Machine-learning estimates, not calculations

Within ML-DFT-HSE06, Br on O's site next to Ti on Mg's site in MgO [Fm-3m] (remark: shallow levels aren't counted) is found to have a (-1/+1) charge transition level above the VBM of 6.21 eV.
Within ML-estimated DFT-r2SCAN, La migration by the interstitial mechanism in BAs [F-43m] (zinc-blende, charge +3) is found to have a migration barrier of 2.35 eV.